Estimates, from a fitted model

Columns: ML-estimated Knoop hardness [GPa]; ML-estimated modulus of rigidity [GPa]
Eu₀.₈₈Pd₃S₄Y₀.₁₂ (Pm3̄n, No. 223), 3.91 33.3
AgCoGe, 3.62 48.2
SmHSe, 4.21 54
Hf₂Bi₃Cl₁₇, 0.92 8.1
SiFe₂Se, 5.6 46.7
La₂Bi, 1.82 26.4
Ga2CrB4, 13.2 131
Na3AgGeSe4, 1.46 11.1
Ce₂.₁Ti₀.₉AlN₀.₉₅, 6.1 49.8
TmVGe, 5.3 56
CuRh₂C, 5.7 73
PrAl9Si4, 5.2 42.0
KAgGe₂, 1.94 13.5
YB₂Ga₂, 8.2 75
Pr0.8Nd0.2B5.87, 23.9 110
La₁₂O, 0.77 17.4
Fe₂Ge, 4.77 50
Sr₀.₂₅Ca₀.₇₅H₁.₉, 3.20 32.7
V₂Te, 3.53 41.5
YCr₂SnRh₃, 6.0 68
Pt6P, 2.99 50
NiNbCoPd, 4.75 92
Sr₀.₀₅₂Pd₀.₉₄₈, 1.17 48.0
Ti0.72Zr0.28B2, 25.5 251